Predictions of a model fitted to DFT for known or invented materials (not simulated directly).

1. Cd-doped Au at 550 K: ML-r2SCAN meta-GGA intergranular segregation free energy -0.23 eV
2. Tl-doped Pt at 600 K: ML-r2SCAN meta-GGA intergranular segregation free energy -0.45 eV
3. Tl in Cu at 400 K: ML-r2SCAN meta-GGA intergranular segregation free energy -0.77 eV
4. Zn-doped Au at 500 K: ML-r2SCAN meta-GGA intergranular segregation free energy -0.18 eV